triclinic K2NaPS4 in P-1 by ML-r2SCAN+SOC -> valence-band spin-splitting constant 0.0000 eV Å
trigonal LiAlTiO4 (lithium aluminum titanium oxide) in P3m1 by ML-r2SCAN+SOC -> valence-band spin-splitting constant 0.0009 eV Å